Ce2NCl3 (Ibam) / ML-r²SCAN+rVV10 shifted to the HSE06 gap / onset of direct absorption at 10 per μm 5.48 eV
BCdO₄Sc (Pmc2₁, orthorhombic) / ML-r²SCAN+U shifted to the HSE06 gap / onset of direct absorption at 1 per μm 5.08 eV
BiCd₃Ge₄ (I4/mcm, tetragonal) / ML-r2SCAN / rms Fermi velocity 6.55 ×10⁵ m/s
WS2 (P63/mmc), Fe on W's site, in the growth that favours it most / ML-r²SCAN+rVV10 with HSE06 band edges (remark: further charges may be stable) / formation energy with Fermi level at valence band top (charge 0) 2.38 eV
BGa₃S₄Ti₈ (R3̄, rhombohedral) / ML-r2SCAN / interband ε2 (5 eV) 9.3
GaRbS₂ (C2/c, monoclinic) / ML-r²SCAN+rVV10 / highest phonon frequency 401 cm-1
Ag₃NbPd₄Sr₂ (P4̄m2, tetragonal) / ML-r2SCAN / reflectance (550 nm) 52.1 %
Pd₃PtSi₁₂Y₄ (P2/m, monoclinic) / ML-r2SCAN / interband ε2 (0.5 eV) 52
Al₄Ni₂TiZn (I4/mmm, tetragonal) / ML-r2SCAN / lead of parallel spins over the best other order 0 meV per magnetic atom
As₆O₂₄Sb₂Ti₃ (R3, rhombohedral) / ML-r2SCAN / predicted least direct gap slope with log volume -0.28 eV
C₇H₆RhN₅Zn (Cc, monoclinic) / ML-HSE06 / predicted least direct gap 4.73 eV
In4Ag2Al (R-3m) / ML-r2SCAN / absorption of a small sphere in water (700 to 1350 nm) 1.83 μm²/μm³